Estimates for ideal, clean interfaces

We ran ML-r²SCAN+rVV10 on the 6H SiC(0001)A/MoTe2(0001) [P63/mmc] interface and found that its work per unit area to separate the interface into two free surfaces is 0.6 J/m^2.

When the ZrNi3(10-10) [P63/mmc]/InTe(100) [Fm-3m] interface is calculated with ML-r²SCAN+rVV10, the work per unit area to separate the interface into two free surfaces is 2.2 J/m^2.

When the TaRu(110) [P4/mmm]/Mo3Si(100) [Pm-3n] interface is calculated with ML-r²SCAN+rVV10, the work per unit area to separate the interface into two free surfaces is 5 J/m^2.

We ran ML-r²SCAN+rVV10 on the LuMg(110) [Pm-3m]/CsICl2(10-11) [R-3m] interface (remark: this method failed a lab check: work of separation) and found that its work per unit area to separate the interface into two free surfaces is 2.5 J/m^2.

We ran ML-r²SCAN+rVV10 on the ZrNi3(10-11) [P63/mmc]/Ta2GaC(0001) [P63/mmc] interface and found that its work per unit area to separate the interface into two free surfaces is 5.5 J/m^2.

When the CoSn(10-10) [P6/mmm]/TaN(100) [Fm-3m] interface is calculated with ML-r²SCAN+rVV10, the work per unit area to separate the interface into two free surfaces is 2.3 J/m^2.

When the IrGe(001) [Pnma]/Ti2N(111) [P42/mnm] interface is calculated with ML-r²SCAN+rVV10, the work per unit area to separate the interface into two free surfaces is 3.8 J/m^2.

We ran ML-r²SCAN+rVV10 on Im-3m Ir3Ge7(110) on Pm-3m NbO(110) and found that its work per unit area to separate the interface into two free surfaces is 2.3 J/m^2.